## Sn-doped Al at 750 K
ML-r2SCAN results
segregation free energy at grain boundaries (ΔF<sub>seg</sub>): -0.7 eV

## Sn-doped Ti at 450 K
ML-r2SCAN results
segregation free energy at grain boundaries (ΔF<sub>seg</sub>): -0.2 eV